Output of a DFT surrogate for real and hypothetical materials (not simulated directly).

tetragonal SNbGe (I4/mmm)
functional: ML-DFT (r2SCAN)
figure of merit ρλ along the optimal transport axis: 12.1 ×10⁻¹⁶ Ω m²

tetragonal Y3RhN5 (I4/mcm)
functional: ML-DFT (r2SCAN)
figure of merit ρλ along the optimal transport axis: 27.0 ×10⁻¹⁶ Ω m²